Estimated by a model fitted to DFT

Task: estimate the ML-estimated r2SCAN+rVV10 result for a Be (0001)/Ti-terminated PbTiO3 (100) stack (remark: this method failed a lab check: a work of adhesion's change between two substrates).
Answer: ideal work of separation 1.18 J m-2

Task: estimate the ML-estimated r2SCAN+rVV10 result for the tetragonal ZrO2 (101)/tetragonal CuGaS2 (101) interface.
Answer: ideal work of separation 0.85 J m-2